Learned estimates of DFT results for possibly hypothetical materials.

Calculations on Sr5PbO6 (C2/m, No. 12) with ML-r2SCAN meta-GGA yield an electron polaron mass of 1.6 m_0.